Within ML-PBEsol, PdIn<sub>2</sub> (#142) is found to have an estimated bandgap of 0.00 eV.